Surrogate-model predictions

- monoclinic HfO2, Te_O-Ti_Hf pair: ML-predicted HSE06 energy lowering upon pairing, Te_O(0) + Ti_Hf(-2) → Te_O–Ti_Hf(-2) 1 eV